Predictions of a model fitted to DFT (not simulated directly)

[ML-r²SCAN] AlGaN2 (0001) covered by PdAs2: interfacial energy = 1.77 J m⁻²